Sr₂AlW₂VO₁₀ (P1̄)
functional: ML-DFT-r2SCAN
G-modulus: 67 GPa